Output of a DFT surrogate for real and hypothetical materials (not simulated directly).

[ML-HSE06+SOC] AlAsSb (Sb content 25%)–Al₀.₁₈₇₅Ga₀.₈₁₂₅As₀.₅₆₂₅Sb₀.₄₃₇₅ heterointerface (substrate: InP(110)) (remark: this method failed a lab check): conduction band step from AlAs₀.₇₅Sb₀.₂₅ to Al₀.₁₈₇₅Ga₀.₈₁₂₅As₀.₅₆₂₅Sb₀.₄₃₇₅ = -0.23 eV